Surrogate-model predictions for materials that may not exist (not simulated directly):

ML-RPBE predicts that the (001) surface of orthorhombic FeTaB2 (Amm2) has an energy of adsorption of OH (GGA-RPBE) of -0.56 eV. ML-r²SCAN predicts that the (111) surface of cubic Cu3IrGe8 (Pm-3m) has an OOH adsorption energy using the regularized-restored SCAN (r²SCAN) functional of 3.33 eV. ML-RPBE predicts that the (01-12) surface of Pd20Se7 (R-3) has an energy of adsorption of OOH (GGA-RPBE) of 4.08 eV. ML-RPBE gives the (001) surface of BeAl2C2 (I-42d) a hydrogen adsorption energy calculated with the RPBE functional of -0.33 eV. an ML model of the study of adsorption in HSE06 (starting from r²SCAN's structures) gives the (51-1) surface of monoclinic CaPa2Se6 (C2/m) a ΔE_ads(CO) at the HSE06 level of -0.44 eV. an ML model of the study of adsorption in HSE06+D4 (starting from r²SCAN's structures) predicts that the (112) surface of monoclinic Ca2LaTcO6 (C2/m) has an adsorption energy ΔE_O calculated with HSE06+D4 of 0.75 eV. ML-r²SCAN gives the (101) surface of orthorhombic Nb2Si (Fddd) a HCOO adsorption energy using the regularized-restored SCAN (r²SCAN) functional of -3.38 eV. ML-RPBE predicts that the (31-1) surface of monoclinic Y3Ni2Ga4 (C2/m) has an oxygen adsorption energy calculated with the RPBE functional of -1.81 eV. ML-r²SCAN gives the (118) surface of tetragonal NbFeZnSe5 (I4/mmm) a r²SCAN ΔE_ads(H) of -0.02 eV. ML-r²SCAN predicts that the (10-14) surface of rhombohedral Tb2RhAl3 (R-3m) has a r²SCAN ΔE_ads(Cl) of -2.60 eV. an ML model of the study of adsorption in HSE06+D4 (starting from r²SCAN's structures) gives the (130) surface of orthorhombic ScSn2Ge (Cmcm) an adsorption energy ΔE_O calculated with HSE06+D4 of -1.16 eV. an ML model of the study of adsorption in HSE06+D4 (starting from r²SCAN's structures) gives the (331) surface of monoclinic Y8Bi3Sb3 (C2) an adsorption energy ΔE_H calculated with HSE06+D4 of -1.32 eV. ML-RPBE gives the (001) surface of tetragonal Ba3B2O6 (I4/mmm) an energy of adsorption of OH (GGA-RPBE) of 1.58 eV. ML-RPBE gives the (110) surface of tetragonal Ti3Ru4Zn (P4/mmm) a hydrogen adsorption energy calculated with the RPBE functional of -0.83 eV. an ML model of the study of adsorption in HSE06 (starting from r²SCAN+U's structures) predicts that the (111) surface of orthorhombic FePt2SbO8 (Cmmm) has a ΔE_ads(CO) at the HSE06 level of -1.74 eV. ML-RPBE gives the (100) surface of Ti4LiGe3 (I4/mmm) a hydrogen adsorption energy calculated with the RPBE functional of -0.96 eV.